These calculated values have been blurred a little, so none is exact

* rutile tin dioxide, tin-site indium paired with tin-site niobium (InSn–NbSn): approximate HSE06 Eb for Fermi energy at mid-gap (isolated defects minus complex) 0.9 eV
* tetragonal STO, titanium-site magnesium paired with a vacancy on the oxygen sublattice (MgTi–VO): approximate HSE06 (remark: sensitive to the host's soft mode; the perfect host can distort, which the reference lacks) Eb for Fermi energy at the conduction band edge (isolated defects minus complex) 0.16 eV